ML-r²SCAN+rVV10 gives R-3m LiPb(11-20) on Pm-3m NbO(100) (remark: this method failed a lab check) a W_sep of 1.9 J/m2.
ML-r²SCAN+rVV10 predicts that the trigonal CaZn2P2(0001)/β′-NbRu(101) interface (remark: this method failed a lab check) has a W_sep of 2.5 J/m2.
ML-r²SCAN+rVV10 gives the hexagonal MoS2(0001)/ilmenite-type CaSnO3(10-14) interface, coincidence cell 3 (remark: this method failed a lab check) a W_sep of 0.4 J/m2.
ML-r²SCAN+rVV10 predicts that the wolframite InNbO4(010)/hexagonal Mg(10-10) interface, coincidence cell 2 (remark: this method failed a lab check) has a W_sep of 1.9 J/m2.
ML-r²SCAN+rVV10 predicts that the rutile IrO2(100)/cubic Si(100) interface, coincidence cell 2 (remark: this method failed a lab check) has a W_sep of 4.0 J/m2.
ML-r²SCAN+rVV10 predicts that the rhombohedral RbYS2(0001)/cubic Li2Te(111) interface (remark: this method failed a lab check) has a W_sep of 0.2 J/m2.
ML-r²SCAN+rVV10 gives the monoclinic ZrSe3(101)/cubic ZnS(110) interface (remark: this method failed a lab check) a W_sep of 0.3 J/m2.
ML-r²SCAN+rVV10 gives I-42m Cu2WS4(001) on P-3m1 HfTe2(0001) (remark: this method failed a lab check) a W_sep of 0.3 J/m2.
ML-r²SCAN+rVV10 predicts that F-43m GaP(110) on I-42m Cu2ZnGeSe4(001) (remark: this method failed a lab check) has a W_sep of 0.5 J/m2.
ML-r²SCAN+rVV10 predicts that the monoclinic As2Se3(010)/hexagonal Zr3Al3C5(0001) interface (remark: this method failed a lab check) has a W_sep of 1.8 J/m2.
ML-r²SCAN+rVV10 gives the cubic ZnGa2O4(100)/rock-salt KI(110) interface, coincidence cell 2 (remark: this method failed a lab check) a W_sep of 0.7 J/m2.
ML-r²SCAN+rVV10 gives the cubic K2O(111)/cubic InSb(110) interface (remark: this method failed a lab check) a W_sep of 0.3 J/m2.
ML-r²SCAN+rVV10 gives Fm-3m Li2O(111) on P63mc CdSe(10-10) (remark: this method failed a lab check) a W_sep of 0.4 J/m2.
ML-r²SCAN+rVV10 gives the CsCl-type TmTl(110)/monoclinic HfO2(10-1) interface (remark: this method failed a lab check) a W_sep of 2.0 J/m2.
ML-r²SCAN+rVV10 predicts that the trigonal La2O2Se(0001)/ferroelectric orthorhombic ZrO2(110) interface (remark: this method failed a lab check) has a W_sep of 1.8 J/m2.
ML-r²SCAN+rVV10 gives the tetragonal Ta2Si(101)/antifluorite Ir2P(100) interface, coincidence cell 2 (remark: this method failed a lab check) a W_sep of 5.8 J/m2.